Learned estimates of DFT results for real and hypothetical materials (not simulated directly)

Crystal & Symmetry & Case & Method & Result \\
\hline
AuLaSnTe3 & No. 11 & - & ML-r2SCAN+rVV10 & formation energy E_f calculated with spin–orbit coupling (SOC) -0.83 eV per atom \\
C2CsLaO6 & No. 15 & - & ML-r2SCAN shifted to the HSE06 gap & photovoltaic efficiency limit of a 0.5 μm film from direct optical transitions 0.0 % \\
Ba3Hf3O10Sr & No. 139 & - & ML-r2SCAN & pressure derivative of the band gap 10 meV/GPa \\
Al3BY4 & No. 91 & neutral boron vacancy (VB), under boron-rich conditions & ML-r2SCAN & change in total magnetization 0.01 Bohr magnetons \\